According to ML-r²SCAN+rVV10 with HSE06 band edges, a trigonal Sc2C(0001)/cubic CdTe(110) Schottky contact (remark: this method failed a lab check) has an EF − Ev at the interface of 1.5 eV. At the ML-r²SCAN+rVV10 with HSE06 band edges level, P42/mnm IrO2(110) on P4/n SrBr2(001) (remark: this method failed a lab check) shows an EF − Ev at the interface of 2.2 eV. At the ML-r²SCAN+rVV10 with HSE06 band edges level, a fcc Al(110)/rhombohedral B(10-11) Schottky contact, fit 2 (remark: this method failed a lab check) shows an EF − Ev at the interface of 0.6 eV. At the ML-r²SCAN+rVV10 with HSE06 band edges level, a hexagonal TaB2(10-11)/cubic BAs(110) Schottky contact (remark: this method failed a lab check) shows an EF − Ev at the interface of 0.4 eV.